Approximate values from a learned model for real and hypothetical materials (not first-principles results).

When a-Hf₀.₇₆Si₀.₂₄O₁.₅N₀.₃₃ is calculated with ML-r²SCAN+rVV10 (remark: a learned potential made the glass), the formation energy is -3.14 eV/atom.